Crystal & Symmetry & Functional & Plasmonic FOM (−Re ε/Im ε) at 633 nm \\
\hline
Co$_2$HfNi$_2$SnY$_4$ & Cmm2 & ML-r2SCAN & 0.1 \\
Ge$_{16}$IrPt$_3$Rh$_{10}$Sr$_6$ & R3m & ML-r2SCAN & 0.1 \\
IrMg$_6$Ru$_6$SnZn$_{26}$ & Pm-3 & ML-r2SCAN & 0.1 \\
intermetallic Sr$_4$Pd$_3$Sn & Pmm2 & ML-r2SCAN & 0.1 \\
La4Ag2GaAl & R-3m & ML-r2SCAN & 0.1 \\
intermetallic MgAl$_{27}$V$_2$Pd$_3$ & P4/mmm & ML-r2SCAN & 0.4 \\
calcium lanthanum telluride (CaLaTe$_3$) & Cmcm & ML-r2SCAN & 0.0 \\
intermetallic Nb$_4$Mo$_5$ & C2/m & ML-r2SCAN & 0.1 \\